compound, functional, remark, result
Si₁₇.₆Ta₁₀.₆Sr₅O₆₆.₈ glass, an ML model of a learned potential, -, mass per unit volume 4.32 g/cm^3
Ta₁₉.₃Ge₅.₂Si₃.₄La₂.₈O₆₉.₄ glass, ML-r²SCAN, a learned potential made the glass, static dielectric constant 14.4
AlAs₁₋ₓPₓ (x = 0.6875)/AlP heterojunction on GaAs₀.₄₃₇₅P₀.₅₆₂₅(001), ML-HSE06 + SOC, this method failed a lab check, conduction-band offset (AlP minus AlAs₀.₃₁₂₅P₀.₆₈₇₅) -0.11 eV
Al₁₆.₉Si₁₆.₉Y₅.₅O₄₆.₇N₁₃.₉ glass, ML-HSE, a learned potential made the glass, predicted bandgap energy with band tails included 4.54 eV